Predictions of a model fitted to DFT for possibly hypothetical materials (not first-principles results).

[ML-r2SCAN+rVV10] tetragonal Be₆SiP₂S (P4̄m2), neutral S vacancy (V_S), μ_S at the S-rich limit: formation energy = 4.45 eV
[ML-r2SCAN+rVV10] rhombohedral Sc₂AsP (0001) surface (R3̄m): work function = 5.20 eV
[ML-r²SCAN] monoclinic Ba₂CeMnO₆ (P2/m): electronic permittivity = 5.74
[ML-r²SCAN] Cu2ZnGaSbSe5 (P1): electronic permittivity by r2SCAN = 11.0
[ML-DD-RSH-CAM] tetragonal LiBH₄ (P4₂/nmc), H vacancy (V_H) (remark: further charges may be stable): transition level above valence band (0/-1) = 7.24 eV
[ML-r2SCAN+rVV10] bilayer of MgPTe₃ (remark: this method failed a lab check): work of separation = 0.247 J/m²
[ML-r²SCAN] ZrIr3 on CdSe(000-1): interface energy = 0.60 J/m²
[ML-r2SCAN with HSE06 band edges] sodalite-type Ca₄Al₆O₁₃, substitutional Cl on the O site (Cl_O) (remark: further charges may be stable): transition level above valence band (+1/0) = 5.19 eV
[ML-r2SCAN, from the Fermi surface] trigonal Hf₂Sc₃HPd₅ (P3̄m1): mean plasma frequency = 3.44 eV
[ML-r²SCAN] tetragonal Ti₆Be₂Si₅B₅ (I4/mmm): plasma frequency = 3.15 eV
[ML-r2SCAN+rVV10] tetragonal Rh₂Mg₃Bi₄ (P4̄m2): predicted band gap = 0.00 eV
[ML-r²SCAN] orthorhombic Sc₃S₄ (010) surface (Cmmm): work function = 3.84 eV
[ML-r²SCAN] orthorhombic Sr₂GaSbS₅ (Cmc2₁): electron effective mass = 0.42 m_e
[ML-r²SCAN] orthorhombic SrCu₂Sn (Cmcm): plasma frequency = 4.32 eV
[ML-HSE] CsCdNdSe3 (P21/m) (remark: 4f levels left out): predicted band gap = 2.70 eV
[ML-r2SCAN+rVV10 with HSE06 band edges] Sb(0001) on GaPO4(01−12) (berlinite structure): electron barrier = 2.20 eV
[ML-r²SCAN] ZrIr2 on α-Ga2O3(0001): interface energy = -0.42 J/m²
[ML-r2SCAN+D3] a-Ge₃₀Ga₂₅S₄₅ (remark: a learned potential made the glass): formation energy = -0.35 eV/atom
[ML-r2SCAN+rVV10] amorphous 53ZrO₂–47MgO (mol%) (remark: a learned potential made the glass): formation energy = -3.38 eV/atom
[ML-r2SCAN+rVV10] amorphous 55.9WO₃–36.6GeO₂–7.5Nb₂O₅ (mol%) (remark: a learned potential made the glass): density = 4.64 g/cm³
[ML-r²SCAN] tetragonal Ta₅VIr₂ (P4̄m2): bulk modulus = 259 GPa
[ML-r2SCAN+rVV10] bilayer of PbCr₂Te₂S₂ (remark: this method failed a lab check): work of separation = 0.389 J/m²
[ML-r2SCAN+rVV10] I4/mmm Pt2Si(112) on Pna21 MgGeN2(100) (remark: this method failed a lab check): work of separation = 2.22 J/m²
[ML-r²SCAN] cubic Ba₂SnIrO₆ (Fm3̄m) (remark: without LO-TO splitting): highest zone-center phonon = 743 cm-1